A fitted model's guesses for real and hypothetical materials (not first-principles results):

* orthorhombic Al6Zn3InSbP6S7 (Pca21, #29), Li dopant on a Zn site (Li_Zn): ML-hybrid DFT (HSE06) (remark: further charges may be stable) (0/-1) thermodynamic transition level above the valence band edge 0.52 eV
* trigonal rubidium titanium nitride (Rb3Ti8N12) (P-3m1, #164): ML-DFT (r2SCAN) shear modulus 74 GPa
* orthorhombic Y-Ni-Pd-Ru compound Y12NiPd10Ru (Cmmm, #65): ML-DFT (r2SCAN) ħω_p 4.93 eV
* (110) tetragonal Zr-Pd compound ZrPd8 surface (I4/mmm, #139): ML-DFT (r2SCAN) surface energy γ 1.66 J m⁻²
* tetragonal cobalt rhodium silicide (Co3RhSi8) (I4/mmm, #139): ML-DFT (r2SCAN) ħω_p 5.38 eV
* orthorhombic barium tin phosphide (Ba4SnP4) (P212121, #19): ML-hybrid DFT (HSE06) predicted electronic band gap 1.54 eV
* TiO2(101) [I41/amd] covered by cubic YP(100): ML-r2SCAN+rVV10 with HSE06 band edges (remark: this method failed a lab check) electron injection barrier 0.19 eV
* (211) orthorhombic Ga-Ag-Hg compound Ga8Ag3Hg21 surface (Aem2, #39): ML-DFT (r2SCAN) WF 4.13 eV
* amorphous SiO2/HfO2 interface modified by an oxide layer of 50 at.% Al and 50 at.% V on a cation basis: ML-DFT (r2SCAN) (remark: a learned potential made the glass; this method failed a lab check; the HfO2 is largely crystalline) Vth shift 0.029 V
* amorphous Ge29Si19Ga4Te48: ML-r2SCAN+D3 (remark: a learned potential made the glass) ΔE_form 0.05 eV atom⁻¹
* monoclinic gallium aluminum telluride (GaAlTe3) (Cc, #9), temperature: 300: ML-r2SCAN+rVV10 average LTC at 300 K excluding isotope scattering, from r2SCAN Boltzmann transport calculations 3.9 W/mK
* amorphous Si76W24 (ρ = 2.659 g/cm³): ML-r2SCAN+rVV10 (remark: a learned potential made the glass) tensile modulus 171 GPa